# Machine-learning estimates for possibly hypothetical materials (not calculations)

- Hf₂Ga/AlGaSb₂ (001): ML-r2SCAN with HSE06 band edges (remark: this method failed a lab check) n-type barrier height 0.5 eV
- VIr on ZnO(10-10): ML-r2SCAN with HSE06 band edges (remark: this method failed a lab check) n-type barrier height -0.1 eV
- LaSe on O-terminated diamond(111): ML-r2SCAN with HSE06 band edges (remark: this method failed a lab check) n-type barrier height 4.0 eV
- CuTe/diamond (110): ML-r2SCAN with HSE06 band edges (remark: this method failed a lab check) n-type barrier height 3.8 eV
- Hf₅Ge₃/O-terminated diamond (100): ML-r2SCAN with HSE06 band edges (remark: this method failed a lab check) n-type barrier height 3.0 eV
- LaB6 on H-terminated diamond(111): ML-r2SCAN with HSE06 band edges (remark: this method failed a lab check) n-type barrier height 4.2 eV
- Sc₃Si₅/GaAs (110): ML-r2SCAN with HSE06 band edges (remark: this method failed a lab check) n-type barrier height 0.5 eV
- YGe/InAs (100): ML-r2SCAN with HSE06 band edges (remark: this method failed a lab check) n-type barrier height -0.6 eV
- NiZn/CdSe (0001): ML-r2SCAN with HSE06 band edges (remark: this method failed a lab check) n-type barrier height -0.2 eV
- NbIr₃/BAs (001): ML-r2SCAN with HSE06 band edges (remark: this method failed a lab check) n-type barrier height 1.3 eV
- Nb₃Au/InGaP₂ (001): ML-r2SCAN with HSE06 band edges (remark: this method failed a lab check) n-type barrier height 0.8 eV
- Hf₂Ga₃/ZnO (0001̄): ML-r2SCAN with HSE06 band edges (remark: this method failed a lab check) n-type barrier height 0.1 eV
- LaCu₂/AlN (101̄0): ML-r2SCAN with HSE06 band edges (remark: this method failed a lab check) n-type barrier height 2.8 eV
- TaCr₂/InGaAs₂ (001): ML-r2SCAN with HSE06 band edges (remark: this method failed a lab check) n-type barrier height 0.0 eV
- ScGa₃/β-Ga₂O₃ (2̄01): ML-r2SCAN with HSE06 band edges (remark: this method failed a lab check) n-type barrier height -0.2 eV
- Yb/AlP (110): ML-r2SCAN with HSE06 band edges (remark: this method failed a lab check) n-type barrier height 0.4 eV
- InBi on Si(111): ML-r2SCAN with HSE06 band edges (remark: this method failed a lab check) n-type barrier height 0.7 eV
- CuZn on ZnS(001): ML-r2SCAN with HSE06 band edges (remark: this method failed a lab check) n-type barrier height 1.4 eV
- NbSn₂/Ge (111): ML-r2SCAN with HSE06 band edges (remark: this method failed a lab check) n-type barrier height 0.6 eV
- Mo₃P/β-Ga₂O₃ (100): ML-r2SCAN with HSE06 band edges (remark: this method failed a lab check) n-type barrier height 0.5 eV
- AuGa on Ge(110): ML-r2SCAN with HSE06 band edges (remark: this method failed a lab check) n-type barrier height 0.7 eV
- Co₂Si/Si (110): ML-r2SCAN with HSE06 band edges (remark: this method failed a lab check) n-type barrier height 0.5 eV
- HfSi on AlN(10-10): ML-r2SCAN with HSE06 band edges (remark: this method failed a lab check) n-type barrier height 2.5 eV
- La5Si3 on diamond(001): ML-r2SCAN with HSE06 band edges (remark: this method failed a lab check) n-type barrier height 4.3 eV
- ZrIr₂/Ga₂AsSb (001): ML-r2SCAN with HSE06 band edges (remark: this method failed a lab check) n-type barrier height 0.0 eV
- PtSn/AlGaSb₂ (001): ML-r2SCAN with HSE06 band edges (remark: this method failed a lab check) n-type barrier height 0.5 eV
- HfMo₂/AlAs (001): ML-r2SCAN with HSE06 band edges (remark: this method failed a lab check) n-type barrier height 0.7 eV
- ScAu/c-BN (001): ML-r2SCAN with HSE06 band edges (remark: this method failed a lab check) n-type barrier height 3.2 eV
- PdAs2 on AlN(10-10): ML-r2SCAN with HSE06 band edges (remark: this method failed a lab check) n-type barrier height 2.8 eV
- ErGa₃/Si (100), with Cl segregated at the interface: ML-r2SCAN with HSE06 band edges (remark: this method failed a lab check; 4f levels left out) n-type barrier height 0.3 eV
- Rh₃Se₈/GaN (0001): ML-r2SCAN with HSE06 band edges (remark: this method failed a lab check) n-type barrier height 0.3 eV
- YSb on β-Ga2O3(010): ML-r2SCAN with HSE06 band edges (remark: this method failed a lab check) n-type barrier height 0.2 eV